ML-r²SCAN with HSE06 band edges gives substitutional antimony on the germanium site in In2GeS4 (space group #62) (defect formation energy minimized over growth conditions) (remark: further charges may be stable) a defect formation energy at the valence band maximum (q = -1) of 2.3 eV.

ML-r²SCAN with HSE06 band edges gives substitutional lithium on the zinc site in BaZn(BO3)F (space group #174) (defect formation energy minimized over growth conditions) (remark: further charges may be stable) a defect formation energy at the valence band maximum (q = -1) of 2.9 eV.